Rough figures, taken from calculations and perturbed at random

At the approximate HSE06 level, the carbon-chlorine pair (C_{O}–Cl_{O}) in beta-Ga2O3 (remark: C_O–Cl_O(+5) may not be converged; the host may rearrange around C_O–Cl_O(+5)) shows a charge-state transition level (5+/+) referenced to the VBM of 1.57 eV.
At the approximate HSE06 level, Ge on Si's site next to interstitial Cu in α-quartz SiO2 [P3221] shows a binding energy (energy cost of separating the pair) for (Ge_{Si}–Cu_{i})[+] formed from Ge_{Si}[0] + Cu_{i}[+] of -0.36 eV.
According to approximate HSE06, the carbon-tantalum pair (C_{O}–Ta_{Hf}) in ferroelectric orthorhombic HfO2 (remark: some electrons of C_O–Ta_Hf(-7) may be the host's own; C_O–Ta_Hf(-7) may not be converged; some electrons of Ta_Hf(-5) may be the host's own; Ta_Hf(-5) may not be converged) has a binding energy (energy cost of separating the pair) for (C_{O}–Ta_{Hf})[7-] formed from C_{O}[2-] + Ta_{Hf}[5-] of -0.72 eV.
At the approximate r2SCAN level, silicon hopping between interstitial positions in BN [No. 216] (zinc-blende, neutral) (remark: At the highest saddle the closed shell isn't the lowest electronic state) shows a migration barrier for 3D percolation of 5.86 eV.
At the approximate HSE06 level, the phosphorus-phosphorus pair (P_{Te}–P_{Te}) in CdTe (remark: a lower state of P_Te–P_Te(+1) may be missing) shows a charge-state transition level (2+/+) under the CBM of 0.93 eV.
According to approximate HSE06, the nitrogen-nitrogen pair (N_{O}–N_{O}) in rutile SnO2 has a charge-state transition level (-/2-) under the CBM of 0.18 eV.
According to approximate HSE06, fluorine hopping between interstitial positions in WS2 [No. 194] (bulk 2H, -1 charge state) (remark: r2SCAN's barrier changed by -0.12 eV from the smaller supercell to the larger, so it may not be converged in the cell's size) has an Em in the (0 0 1) plane of 1.39 eV.
According to approximate HSE06, the oxygen-oxygen pair (O_{i}–O_{i}) in c-In2O3 has a charge-state transition level (+/0) referenced to the VBM of 1.47 eV.
At the approximate HSE06 level, the carbon-fluorine pair (C_{Al}–F_{O}) in alpha-Al2O3 (remark: C_Al–F_O can rearrange into a lower defect) shows a binding energy (energy cost of separating the pair) for (C_{Al}–F_{O})[0] formed from C_{Al}[-] + F_{O}[+] of 1.18 eV.
According to approximate HSE06, beryllium hopping between interstitial positions in ordered Si0.5Ge0.5 [No. 216] (ordered zinc-blende, +2 charge state) has a migration barrier for 3D percolation of 0.55 eV.
At the approximate r2SCAN level, Mg migration by the interstitial mechanism in Si3N4 [P63/m] (β-phase, charge +2) shows a migration barrier along [0 0 1] of 0.13 eV.
According to approximate HSE06, the boron-carbon pair (B_{Al}–C_{N}) in AlN has a binding energy (energy cost of separating the pair) for neutral pair from neutral constituents of 0.99 eV.
At the approximate HSE06 level, Sn on Si's site next to interstitial N in diamond cubic Si [Fd-3m] shows a charge-state transition level (+/0) under the CBM of 0.29 eV.
According to approximate HSE06, Mg on In's site next to Zn on In's site in zinc-blende InP [F-43m] has a binding energy (energy cost of separating the pair) for neutral pair from neutral constituents of 0.21 eV.
According to approximate HSE06, the arsenic-sulfur pair (As_{N}–S_{N}) in GaN has a charge-state transition level (2+/+) referenced to the VBM of -0.16 eV.
At the approximate HSE06 level, the rhenium-vacancy pair (Re_{Mo}–V_{Mo}) in 2H-MoS2 [No. 194] (remark: the donor level of Re_Mo is probably too deep) shows a binding energy (energy cost of separating the pair) for (Re_{Mo}–V_{Mo})[2-] formed from Re_{Mo}[0] + V_{Mo}[2-] of 1.39 eV.
At the approximate HSE06 level, F on C's site next to interstitial F in 4H-SiC [P63mc] shows a binding energy (energy cost of separating the pair) for (F_{C}–F_{i})[2+] formed from F_{C}[3+] + F_{i}[-] of 4.85 eV.
At the approximate HSE06 level, O on As's site next to Si on Al's site in zinc-blende AlAs [F-43m] shows a binding energy (energy cost of separating the pair) for (O_{As}–Si_{Al})[2+] formed from O_{As}[+] + Si_{Al}[+] of -1.02 eV.
According to approximate HSE06, Al on Hf's site next to Ga on Hf's site in HfZrO4 [Pc] (an ordered alloy) has a binding energy (energy cost of separating the pair) for (Al_{Hf}–Ga_{Hf})[2-] formed from Al_{Hf}[-] + Ga_{Hf}[-] of 0.01 eV.
According to approximate HSE06, Ge on Zr's site next to Ti on Zr's site in monoclinic ZrO2 [P21/c] has a binding energy (energy cost of separating the pair) for (Ge_{Zr}–Ti_{Zr})[2-] formed from Ge_{Zr}[2-] + Ti_{Zr}[0] of 0.01 eV.
At the approximate HSE06 level, a substitutional lanthanum impurity at the zirconium site in ZrSiO4 [No. 141] shows a charge-state transition level (+/0) referenced to the VBM of 0.39 eV.
According to approximate HSE06, the sodium-vacancy pair (Na_{Ca}–V_{Ca}) in fluorite CaF2 (remark: Na_Ca–v_Ca(-3) may not be converged) has a binding energy (energy cost of separating the pair) for Fermi energy at mid-gap of -0.85 eV.
At the approximate HSE06 level, the fluorine-vacancy pair (F_{O}–V_{N}) in sinoite (Si2N2O) (remark: F_O–v_N can rearrange into a lower defect; v_N(0) can rearrange into a lower defect; v_N can rearrange into a lower defect) shows a binding energy (energy cost of separating the pair) for (F_{O}–V_{N})[-] formed from F_{O}[-] + V_{N}[0] of 1.12 eV.
According to approximate HSE06, the zirconium-zirconium pair (Zr_{Sc}–Zr_{Sc}) in cubic Sc2O3 has a charge-state transition level (-/2-) referenced to the VBM of 5.75 eV.